ML estimates for real and hypothetical materials (not first-principles results):

When the interface between PtPb₄ and InAlAs₂(110) is calculated with ML-DFT-r2SCAN, the specific interface energy γ_i is 0.60 J/m2.
When the interface between CuAl₂ and InAlAs₂(001) is calculated with ML-DFT-r2SCAN, the specific interface energy γ_i is 0.83 J/m2.
We ran ML-DFT-r2SCAN on the interface between PdSn₄ and c-BN(001) and found that its specific interface energy γ_i is 4.60 J/m2.
We ran ML-DFT-r2SCAN on the interface between HfH₂ and Ga₂AsSb(110) and found that its specific interface energy γ_i is 0.91 J/m2.
We ran ML-DFT-r2SCAN on LaRh3 on AlGaSb2(001) and found that its specific interface energy γ_i is -0.52 J/m2.
We ran ML-DFT-r2SCAN on the interface between MoNi₃ and AlN(101̄0) and found that its specific interface energy γ_i is 2.60 J/m2.
We ran ML-DFT-r2SCAN on the interface between ZrRu₂ and InGaAs₂(001) and found that its specific interface energy γ_i is 0.32 J/m2.
We ran ML-DFT-r2SCAN on the interface between CuS and AlSb(001) and found that its specific interface energy γ_i is -0.35 J/m2.
When the interface between ErAu₂ and InGaP₂(001) is calculated with ML-DFT-r2SCAN, the specific interface energy γ_i is 0.15 J/m2.
We ran ML-DFT-r2SCAN on the interface between Cu₂Sb and BAs(001) and found that its specific interface energy γ_i is 0.66 J/m2.
When V3Pd on 3C-SiC(001) is calculated with ML-DFT-r2SCAN, the specific interface energy γ_i is 1.73 J/m2.
When the interface between ScB₂ and GaP(001) is calculated with ML-DFT-r2SCAN, the specific interface energy γ_i is 0.73 J/m2.